Learned estimates of DFT results for real and hypothetical materials (not first-principles results)

## Cu3Ga6Sm3K2 (R-3m), (10-14) face
ML-RPBE results
adsorption energy of S by RPBE: -2.35 eV

## Re2V (I4/mmm), (0 0 1) face
ML-r²SCAN results
adsorption energy of H2O by r2SCAN: -0.78 eV

## NbZn2P3 (Cmcm), (010) surface
an ML model of the study of adsorption in HSE06+D4 (starting from r2SCAN's structures) results
adsorption energy of N by HSE06+D4: 0.41 eV

## Ni3FeP2 (P42_12), (2 0 1) face
ML-r²SCAN results
adsorption energy of H by r2SCAN: -0.70 eV

## TiCu6S8 (Fm-3m), (1 1 1) face
ML-r²SCAN results
adsorption energy of CO by r2SCAN: -0.79 eV

## AlZnIrCo (F-43m), (1 1 0) face
ML-RPBE results
adsorption energy of N by RPBE: -0.29 eV

## Ni3HfSb (Pnma), (001) surface
an ML model of the study of adsorption in HSE06 (starting from r2SCAN's structures) results
adsorption energy of H by HSE06: -0.85 eV

## zinc monosulfide (F-43m), (1 1 0) face
ML-r²SCAN results
adsorption energy of COOH by r2SCAN: 0.62 eV

## Al4PtLa (Cmcm), (1 1 0) face
ML-RPBE results
adsorption energy of H by RPBE: -0.38 eV

## Ti6Si4Sn2P3Se3 (Cc), (1 1 -1) face
ML-RPBE results
adsorption energy of COOH by RPBE: -0.81 eV

## PbRuNi2 (Cmcm), (0 1 0) face
ML-RPBE results
adsorption energy of OH by RPBE: 0.78 eV

## CaTlCsO3 (C2/c), (2 0 -1) face
ML-RPBE results
adsorption energy of CO by RPBE: -0.71 eV